These calculated values have been blurred a little, so none is exact.

Approximate r2SCAN+rVV10 with HSE06 band edges predicts the p-type Schottky barrier for monolayer PdSe2 on Cr(100) (remark: the sheet didn't stay whole; this method failed a lab check: a barrier's change between two contacts, against spectra) to be about 0.8 eV.
Using approximate HSE06+SOC, we find that the change in n-type Schottky barrier height for In for Si in plane 2 (site 1, with 4 Si as neighbours) at a contact of amorphous Ti0.33Si0.67 on Si, sample 2 is -0.13 eV.
We consider the Ga_{As}–V_{As} pair in gallium arsenide (remark: Ga_As–v_As can rearrange into a lower defect), for which the approximate r2SCAN (0/+1) donor level above the valence band is about -0.2 eV.
System: H_{i} migration in zinc selenide (charge state +1); functional: approximate HSE06; three-dimensional migration energy: about 0.35 eV.
The predicted p-type Schottky barrier for the crystalline TiC/a-Al2O3 interface (remark: a learned potential made the glass; doubtful), using approximate r2SCAN with HSE06 band edges, is about 2.70 eV.
According to approximate HSE06, the three-dimensional migration energy for B_{i} migration in zinc telluride (charge state -1) equals 0.70 eV.
The entry for the Si0.5Ge0.5/Si(110) heterojunction with B on an interfacial Ge or Si site (2D concentration of 1.19×10¹⁴ atoms per cm²) (remark: the alloy is an ordered stand-in) records the approximate r2SCAN ΔE_seg (bulk Si → interface) as about -0.23 eV.
Based on approximate r2SCAN (VASP, relaxed), the energy of segregation from the bulk for Si-site B at the junction of amorphous Co0.50Si0.50 with Si (sample no. 4, layer 1, site no. 3, local environment: 3 Co, 2 Si) is estimated at about 0.43 eV.
The approximate r2SCAN+rVV10 with HSE06 band edges functional places the valence band step from the substrate to the film for tetragonal CuInSe2 (110) with a cubic NaCl (100) overlayer at -3.8 eV.
Entry for Zn_{i} migration in ordered ferroelectric Hf0.5Zr0.5O2 (charge state +2): approximate r2SCAN Em in the (0 1 0) plane (upper bound) = 2.67 eV.
The approximate r2SCAN functional places the energy to transfer the dopant from the AlAs interior to the interface for Al- or Ga-site Sn at the AlAs-on-GaAs(001) interface (2D concentration of 0.78×10¹⁴ atoms per cm²) at 0.1 eV.
The table lists the approximate r2SCAN (-2/-1) double acceptor level above the valence band for the Cd_{Ga}–Zn_{Ga} pair in gallium phosphide as about 0.40 eV.
Modelling a MgAl2S4/antimonene van der Waals heterostructure (remark: this method failed a lab check: barrier for holes) with approximate r2SCAN+rVV10 with HSE06 band edges, one finds that the valence band step from the top layer to the bottom layer is 1.49 eV.
We report the approximate HSE06 binding energy for Fermi energy at the conduction band edge (isolated defects minus complex) for the Ga_{Ge}–In_{Ge} pair in germanium as -0.55 eV.
Within approximate HSE06, the (-2/-1) double acceptor level below the conduction band for Ti_{Hf} in ordered Hf0.5Zr0.5O2 (Pc, modeled as an ordered alloy) comes to about 0.4 eV.
For Co_{i} migration in gallium phosphide (charge state +1, unpaired electrons: 2), approximate r2SCAN gives the three-dimensional migration energy as about 0.28 eV.
This section concerns the interface of AlAs on GaAs(001), whose conduction band step from GaAs to AlAs in approximate r2SCAN is about 0.25 eV.
Within the approximate HSE06 approximation, the binding energy for neutral defects (isolated defects minus complex) for the N_{O}–V_{O} pair in rhombohedral lanthanum aluminate takes the value 2.38 eV.
